Estimates for ideal, clean interfaces

[ML-r2SCAN+rVV10] ScGe(010) covered by HoS(100): work of separation = 1.9 J/m²
[ML-r2SCAN+rVV10] CaCd2As2(10-11) covered by ThIr5(10-10) (remark: this method failed a lab check: work of separation): work of separation = 2.2 J/m²
[ML-r2SCAN+rVV10] Ba3As2O8(01-12) covered by Cr3C2(001) (remark: this method failed a lab check: work of separation): work of separation = 1 J/m²
[ML-r2SCAN+rVV10] TaO2(110) covered by SrPd5(0001): work of separation = 1.9 J/m²
[ML-r2SCAN+rVV10] P63/mmc Zr(0001) on P63/mmc MnSb(10-10): work of separation = 2.8 J/m²
[ML-r2SCAN+rVV10] Li2O(111) covered by LaSn3(111) (remark: this method failed a lab check: work of separation): work of separation = 0.5 J/m²
[ML-r2SCAN+rVV10] LuRh2(111) covered by body-centered cubic W(110): work of separation = 5.3 J/m²
[ML-r2SCAN+rVV10] cubic ZnS(110) covered by SmSI(0001): work of separation = 0.2 J/m²
[ML-r2SCAN+rVV10] CrB(021) covered by hexagonal Co(10-10): work of separation = 5.8 J/m²
[ML-r2SCAN+rVV10] PdCoO2(0001) covered by Cu3Au(111): work of separation = 3.9 J/m²
[ML-r2SCAN+rVV10] CaO2(001) covered by IrO2(101) (remark: this method failed a lab check: work of separation): work of separation = 0.9 J/m²
[ML-r2SCAN+rVV10] Al4CO4(110) covered by FeSn(0001) (remark: this method failed a lab check: work of separation): work of separation = 0.9 J/m²
[ML-r2SCAN+rVV10] MgO2H2(0001) covered by Pd4S(100) (remark: this method failed a lab check: work of separation): work of separation = 0.7 J/m²
[ML-r2SCAN+rVV10] Fm-3m Co2FeSi(100) on Pm-3m YAg(110): work of separation = 3.3 J/m²
[ML-r2SCAN+rVV10] SrZn2As2(0001) covered by PbBr2(001): work of separation = 0.4 J/m²
[ML-r2SCAN+rVV10] P4/mmm FePd(001) on Pm-3m TiTc(100): work of separation = 6 J/m²
[ML-r2SCAN+rVV10] tetragonal MoO2(001) covered by HgPo(100): work of separation = 1.3 J/m²
[ML-r2SCAN+rVV10] LaCu2(0001) covered by Pb(111): work of separation = 1.7 J/m²
[ML-r2SCAN+rVV10] Ta5Ge3(110) covered by Ir(100): work of separation = 6 J/m²
[ML-r2SCAN+rVV10] trigonal GeO2(10-11) covered by VTc(110) (remark: this method failed a lab check: work of separation): work of separation = 2.9 J/m²
[ML-r2SCAN+rVV10] Fd-3m Ge(111) on I4/mmm Ca4As2O(101): work of separation = 1.3 J/m²
[ML-r2SCAN+rVV10] R3c BiFeO3(11-20) on Fm-3m PbTe(110): work of separation = 0.7 J/m²
[ML-r2SCAN+rVV10] MgO(100) covered by Ti2InN(0001) (remark: this method failed a lab check: work of separation): work of separation = 1 J/m²
[ML-r2SCAN+rVV10] BaMoO4(001) covered by Cu(100) (remark: this method failed a lab check: work of separation): work of separation = 0.7 J/m²
[ML-r2SCAN+rVV10] Ag2ZnSiS4(010) covered by LiGa(111) (remark: this method failed a lab check: work of separation): work of separation = 0.7 J/m²
[ML-r2SCAN+rVV10] film of Al(001) on WO3(−101) (monoclinic tungsten trioxide type) (remark: this method failed a lab check: a work of adhesion's change between two substrates): work of separation = 1.2 J/m²
[ML-r2SCAN+rVV10] Li3N(10-10) covered by DyH2(110) (remark: this method failed a lab check: work of separation): work of separation = 1.1 J/m²
[ML-r2SCAN+rVV10] Cmcm YGe3(001) on Pm-3m LaSn3(110): work of separation = 1.3 J/m²